Output of a DFT surrogate:

We ran an ML model of a dielectric-dependent hybrid with spin–orbit coupling on β-Al0.5In0.25Ga1.25O3/β-Al1.5Ga0.5O3 on β-Ga2O3(010) (remark: this method failed a lab check) and found that its hole barrier from the first layer into the second is 0.2 eV.

When the junction between La0.5Bi0.5Al0.5Sc0.5O3 and KTa0.5Sb0.5O3, coherently strained to (001)-oriented Sr0.5Pb0.5Hf0.25Sn0.75O3 is calculated with an ML model of a dielectric-dependent hybrid with spin–orbit coupling (remark: this method failed a lab check), the hole barrier from the first layer into the second is 0.8 eV.

We ran an ML model of a dielectric-dependent hybrid with spin–orbit coupling on the junction between CaSnO3 and PbSn0.25Ti0.75O3, coherently strained to (001)-oriented LaSc0.25In0.75O3 (remark: this method failed a lab check) and found that its hole barrier from the first layer into the second is -1.5 eV.

We ran an ML model of a dielectric-dependent hybrid with spin–orbit coupling on the junction between β-AlIn0.25Ga0.75O3 and β-In0.25Ga1.75O3, coherently strained to (001)-oriented β-Al0.5Ga1.5O3 (remark: this method failed a lab check) and found that its hole barrier from the first layer into the second is -0.2 eV.

When the junction between BaHf0.25Ti0.75O3 and LaScO3, coherently strained to (001)-oriented NaTa0.75Sb0.25O3 is calculated with an ML model of a dielectric-dependent hybrid with spin–orbit coupling (remark: this method failed a lab check), the hole barrier from the first layer into the second is -0.1 eV.

When the junction between SrGeO3 and Sr0.5Ca0.5HfO3, coherently strained to (001)-oriented SrTiO3 is calculated with an ML model of a dielectric-dependent hybrid with spin–orbit coupling (remark: this method failed a lab check), the hole barrier from the first layer into the second is 0.4 eV.

We ran an ML model of a dielectric-dependent hybrid with spin–orbit coupling on β-Al1.25In0.5Ga0.25O3/β-Al0.75In0.5Ga0.75O3 on β-AlIn0.25Ga0.75O3(001) (remark: this method failed a lab check) and found that its hole barrier from the first layer into the second is -0.2 eV.

When the junction between β-Al1.25In0.5Ga0.25O3 and β-Al0.75In0.25GaO3, coherently strained to (001)-oriented β-Al0.5Ga1.5O3 is calculated with an ML model of a dielectric-dependent hybrid with spin–orbit coupling (remark: this method failed a lab check), the hole barrier from the first layer into the second is 0.0 eV.

We ran an ML model of a dielectric-dependent hybrid with spin–orbit coupling on KTa0.25Nb0.75O3/K0.5Na0.5TaO3 on Ba0.5Pb0.5Hf0.25Sn0.75O3(001) (remark: this method failed a lab check) and found that its hole barrier from the first layer into the second is 0.2 eV.

We ran an ML model of a dielectric-dependent hybrid with spin–orbit coupling on BiAlO3/YAlO3 on KTa0.5Sb0.5O3(001) (remark: this method failed a lab check) and found that its hole barrier from the first layer into the second is 0.8 eV.

When the junction between NaTaO3 and La0.5Bi0.5AlO3, coherently strained to (001)-oriented Ba0.5Pb0.5TiO3 is calculated with an ML model of a dielectric-dependent hybrid with spin–orbit coupling (remark: this method failed a lab check), the hole barrier from the first layer into the second is -0.3 eV.

We ran an ML model of a dielectric-dependent hybrid with spin–orbit coupling on the junction between Ba0.5Sr0.5TiO3 and Sr0.5Pb0.5HfO3, coherently strained to (001)-oriented AgNbO3 (remark: this method failed a lab check) and found that its hole barrier from the first layer into the second is -0.6 eV.

When the junction between CaSnO3 and Na0.5Ag0.5SbO3, coherently strained to (001)-oriented KTaO3 is calculated with an ML model of a dielectric-dependent hybrid with spin–orbit coupling (remark: this method failed a lab check), the hole barrier from the first layer into the second is -1.4 eV.

When the junction between AgTaO3 and LaGa0.25Sc0.75O3, coherently strained to (001)-oriented PbHfO3 is calculated with an ML model of a dielectric-dependent hybrid with spin–orbit coupling (remark: this method failed a lab check), the hole barrier from the first layer into the second is 0.7 eV.

When the junction between PbZr0.75Ti0.25O3 and K0.5Ag0.5TaO3, coherently strained to (001)-oriented LaInO3 is calculated with an ML model of a dielectric-dependent hybrid with spin–orbit coupling (remark: this method failed a lab check), the hole barrier from the first layer into the second is 0.6 eV.

When the junction between LaInO3 and LaGaO3, coherently strained to (001)-oriented BiScO3 is calculated with an ML model of a dielectric-dependent hybrid with spin–orbit coupling (remark: this method failed a lab check), the hole barrier from the first layer into the second is 0.2 eV.

We ran an ML model of a dielectric-dependent hybrid with spin–orbit coupling on AgTaO3/K0.5Ag0.5TaO3 on Ba0.5Sr0.5TiO3(001) (remark: this method failed a lab check) and found that its hole barrier from the first layer into the second is 0.4 eV.

We ran an ML model of a dielectric-dependent hybrid with spin–orbit coupling on the junction between β-Al1.25In0.25Ga0.5O3 and β-Al1.25In0.5Ga0.25O3, coherently strained to (−201)-oriented β-AlIn0.25Ga0.75O3 (remark: this method failed a lab check) and found that its hole barrier from the first layer into the second is -0.3 eV.

We ran an ML model of a dielectric-dependent hybrid with spin–orbit coupling on the junction between NaSbO3 and BaZr0.5Sn0.5O3, coherently strained to (001)-oriented SrTiO3 (remark: this method failed a lab check) and found that its hole barrier from the first layer into the second is -0.4 eV.

When the junction between SrSnO3 and YLuO3, coherently strained to (001)-oriented PbHfO3 is calculated with an ML model of a dielectric-dependent hybrid with spin–orbit coupling (remark: this method failed a lab check), the hole barrier from the first layer into the second is -1.1 eV.

When NaSbO3/AgSbO3 on GdScO3(001) is calculated with an ML model of a dielectric-dependent hybrid with spin–orbit coupling (remark: this method failed a lab check), the hole barrier from the first layer into the second is -1.3 eV.

We ran an ML model of a dielectric-dependent hybrid with spin–orbit coupling on the junction between Sr0.5Ca0.5TiO3 and PbSnO3, coherently strained to (001)-oriented LaScO3 (remark: this method failed a lab check) and found that its hole barrier from the first layer into the second is -0.3 eV.

When SrSnO3/LaScO3 on SrTiO3(001) is calculated with an ML model of a dielectric-dependent hybrid with spin–orbit coupling (remark: this method failed a lab check), the hole barrier from the first layer into the second is -0.8 eV.

We ran an ML model of a dielectric-dependent hybrid with spin–orbit coupling on La0.5Bi0.5ScO3/KTaO3 on SrHf0.5Ti0.5O3(001) (remark: this method failed a lab check) and found that its hole barrier from the first layer into the second is 0.9 eV.

When the junction between KNb0.75Sb0.25O3 and LaAlO3, coherently strained to (001)-oriented CaSnO3 is calculated with an ML model of a dielectric-dependent hybrid with spin–orbit coupling (remark: this method failed a lab check), the hole barrier from the first layer into the second is -0.3 eV.

When the junction between SrSnO3 and PbSn0.25Ti0.75O3, coherently strained to (001)-oriented GdScO3 is calculated with an ML model of a dielectric-dependent hybrid with spin–orbit coupling (remark: this method failed a lab check), the hole barrier from the first layer into the second is -1.6 eV.

We ran an ML model of a dielectric-dependent hybrid with spin–orbit coupling on the junction between β-Ga2O3 and β-Al1.25In0.5Ga0.25O3, coherently strained to (010)-oriented β-Al0.75In0.5Ga0.75O3 (remark: this method failed a lab check) and found that its hole barrier from the first layer into the second is 0.2 eV.

When the junction between PbZr0.25Ti0.75O3 and Ba0.5Pb0.5TiO3, coherently strained to (001)-oriented BiScO3 is calculated with an ML model of a dielectric-dependent hybrid with spin–orbit coupling (remark: this method failed a lab check), the hole barrier from the first layer into the second is 0.2 eV.

When the junction between BaSn0.25Ti0.75O3 and CaSnO3, coherently strained to (001)-oriented K0.5Ag0.5SbO3 is calculated with an ML model of a dielectric-dependent hybrid with spin–orbit coupling (remark: this method failed a lab check), the hole barrier from the first layer into the second is 0.8 eV.

We ran an ML model of a dielectric-dependent hybrid with spin–orbit coupling on NaTaO3/Na0.5Ag0.5TaO3 on BaTiO3(001) (remark: this method failed a lab check) and found that its hole barrier from the first layer into the second is -0.5 eV.

We ran an ML model of a dielectric-dependent hybrid with spin–orbit coupling on YScO3/Sr0.5Pb0.5HfO3 on SrTiO3(001) (remark: this method failed a lab check) and found that its hole barrier from the first layer into the second is -0.8 eV.

We ran an ML model of a dielectric-dependent hybrid with spin–orbit coupling on the junction between BiScO3 and CaSnO3, coherently strained to (001)-oriented NdGaO3 (remark: this method failed a lab check) and found that its hole barrier from the first layer into the second is 1.8 eV.